Estimates from a network trained on simulations for real and hypothetical materials (not calculations):

Calculations on BrSiF6 (No. 2) with ML-r²SCAN shifted to the HSE06 gap yield a direct optical absorption onset E_onset at 10 μm⁻¹ of 5.19 eV.
With ML-r²SCAN+rVV10 shifted to the HSE06 gap, we obtain for Ca2BiGaTe5 (No. 36) a direct optical absorption onset E_onset at 10 μm⁻¹ of 2.08 eV.
Calculations on Rb2PuCl6 (No. 36) with ML-r²SCAN+U+rVV10 shifted to the HSE06 gap yield a direct optical absorption onset E_onset at 10 μm⁻¹ of 3.86 eV.
Calculations on SnAgRhF6 (No. 149) with ML-r²SCAN shifted to the HSE06 gap yield a direct optical absorption onset E_onset at 10 μm⁻¹ of 3.89 eV.
Calculations on ZnPd(GaO3)2 (R-3) with ML-r²SCAN+U shifted to the HSE06 gap yield a direct optical absorption onset E_onset at 10 μm⁻¹ of 3.58 eV.
With ML-r²SCAN shifted to the HSE06 gap, we obtain for CaMn4Ni3O8 (No. 160) a direct optical absorption onset E_onset at 10 μm⁻¹ of 3.73 eV.
Calculations on AgBTeS (Cc) with ML-r²SCAN shifted to the HSE06 gap yield a direct optical absorption onset E_onset at 10 μm⁻¹ of 2.87 eV.
With ML-r²SCAN+rVV10 shifted to the HSE06 gap, we obtain for Ga4Ag3H36C24Se8 (No. 5) a direct optical absorption onset E_onset at 10 μm⁻¹ of 2.32 eV.
With ML-r²SCAN shifted to the HSE06 gap, we obtain for SrSiP2 (No. 122) a direct optical absorption onset E_onset at 10 μm⁻¹ of 3.02 eV.
With ML-r²SCAN shifted to the HSE06 gap, we obtain for La14Ti8Sn2O41 (No. 225) a direct optical absorption onset E_onset at 10 μm⁻¹ of 5.14 eV.
With ML-r²SCAN+rVV10 shifted to the HSE06 gap, we obtain for MgGa2F8 (No. 15) a direct optical absorption onset E_onset at 10 μm⁻¹ of 8.67 eV.
Calculations on Rb2Bi8Se13 (No. 164) with ML-r²SCAN shifted to the HSE06 gap+SOC yield a direct optical absorption onset E_onset at 10 μm⁻¹ of 1.40 eV.
Calculations on Fe4MnO5 (No. 8) with ML-r²SCAN+U shifted to the HSE06 gap yield a direct optical absorption onset E_onset at 10 μm⁻¹ of 2.71 eV.
Calculations on TlGeBrSb2 (P21/m) with ML-r²SCAN+rVV10 shifted to the HSE06 gap yield a direct optical absorption onset E_onset at 10 μm⁻¹ of 1.50 eV.
With ML-r²SCAN shifted to the HSE06 gap, we obtain for CaAu2(SO4)4 (No. 12) a direct optical absorption onset E_onset at 10 μm⁻¹ of 3.98 eV.
Calculations on SrGa2P2 (No. 194) with ML-r²SCAN shifted to the HSE06 gap yield a direct optical absorption onset E_onset at 10 μm⁻¹ of 2.49 eV.
With ML-r²SCAN shifted to the HSE06 gap, we obtain for Y2CaZrO6 (No. 14) a direct optical absorption onset E_onset at 10 μm⁻¹ of 6.52 eV.
With ML-r²SCAN+rVV10 shifted to the HSE06 gap, we obtain for RbTlAgCl6 (No. 5) a direct optical absorption onset E_onset at 10 μm⁻¹ of 2.40 eV.
With ML-r²SCAN+rVV10 shifted to the HSE06 gap, we obtain for As10H5ClF2N2OS (No. 2) a direct optical absorption onset E_onset at 10 μm⁻¹ of 2.99 eV.
Calculations on RaCoOsO6 (P312) with ML-r²SCAN+U shifted to the HSE06 gap yield a direct optical absorption onset E_onset at 10 μm⁻¹ of 2.18 eV.
With ML-r²SCAN shifted to the HSE06 gap, we obtain for BaCsRhF6 (No. 149) a direct optical absorption onset E_onset at 10 μm⁻¹ of 7.45 eV.
Calculations on Ca2GaTaO6 (No. 12) with ML-r²SCAN shifted to the HSE06 gap yield a direct optical absorption onset E_onset at 10 μm⁻¹ of 6.26 eV.
With ML-r²SCAN+rVV10 shifted to the HSE06 gap, we obtain for BaInF3 (No. 12) a direct optical absorption onset E_onset at 10 μm⁻¹ of 3.29 eV.
Calculations on Ag2In2SeS3 (No. 5) with ML-r²SCAN+rVV10 shifted to the HSE06 gap yield a direct optical absorption onset E_onset at 10 μm⁻¹ of 2.72 eV.